Estimates for ideal, clean interfaces

1. Sm (0001)/TmIn3 (110) junction: ML-predicted r2SCAN+rVV10 ideal work of separation 2.27 J m⁻²
2. P3221 SiO2(10-10) on P-3m1 MgI2(0001): ML-predicted r2SCAN+rVV10 ideal work of separation 0.25 J m⁻²
3. Cu6Sn5 (110)/Ta2Ni (110) junction: ML-predicted r2SCAN+rVV10 ideal work of separation 4.06 J m⁻²
4. Ga3PO7 (11-20)/Ca4As2O (101) junction: ML-predicted r2SCAN+rVV10 ideal work of separation 2.49 J m⁻²
5. CuAu3 (100)/Cu6Sn5 (100) junction: ML-predicted r2SCAN+rVV10 ideal work of separation 2.37 J m⁻²
6. TlF3 (010)/KBr (100) junction: ML-predicted r2SCAN+rVV10 ideal work of separation 0.47 J m⁻²
7. C2/m TiO(20-1) on F-43m GaSb(110): ML-predicted r2SCAN+rVV10 (remark: this method failed a lab check: work of separation) ideal work of separation 1.39 J m⁻²
8. P42/mnm IrO2(100) on P42/mnm CrO2(110): ML-predicted r2SCAN+rVV10 ideal work of separation 1.21 J m⁻²
9. IrO2 (101) (rutile structure) covered by Ce (001): ML-predicted r2SCAN+rVV10 (remark: this method has passed no lab check, and failed one on pairs that react) ideal work of separation 5.68 J m⁻²
10. TaSi2 (10-11)/Fe3C (010) junction: ML-predicted r2SCAN+rVV10 ideal work of separation 4.44 J m⁻²
11. CoSn2 (110)/InSb (111)A junction: ML-predicted r2SCAN+rVV10 (remark: this method failed a lab check: work of separation) ideal work of separation 1.51 J m⁻²
12. Pnma Ir2Si(100) on Fm-3m Li2S(110): ML-predicted r2SCAN+rVV10 (remark: this method failed a lab check: work of separation) ideal work of separation 1.43 J m⁻²